a-Ga16S74Si10 by ML-HSE06 (remark: a learned potential made the glass) → predicted bandgap without tail states 2.68 eV